ML estimates for possibly hypothetical materials (not simulated directly).

compound & space group & case & functional & remark & result \\
\hline
Fe$_3$O$_3$(AsO$_4$) & R3m & - & ML-DFT (r2SCAN) & - & shear modulus 51 GPa \\
HoHO & P$\bar{4}$ & - & ML-DFT (r2SCAN) & - & mean electron effective mass 0.83 electron masses \\
amorphous SiO2/HfO2 with an oxide layer of 50% V and 50% Ta & - & - & ML-DFT (r2SCAN) & a learned potential made the glass; this method failed a lab check; the HfO2 is largely crystalline & threshold shift -0.289 V \\
Sr$_3$CaEuCl$_{10}$ & P$\bar{3}$m1 & - & ML-hybrid DFT (HSE06) & - & predicted band gap 3.55 eV \\
MgV$_2$CrBO$_9$(201) surface & Pnma & - & ML-r2SCAN+U & - & ionization potential 6.76 eV \\
TiTe$_2$ contact to PbI$_2$ monolayer & - & - & ML-r2SCAN+rVV10 & - & unrelaxed work of separation 0.20 J/m² \\
NiGeO3 & R-3 & (0001) surface, from the bulk band edges & ML-hybrid DFT (HSE06) & - & ionization potential 6.36 eV \\
C7H12AgMoO3S & C2 & - & ML-hybrid DFT (HSE06) & - & predicted band gap 3.17 eV \\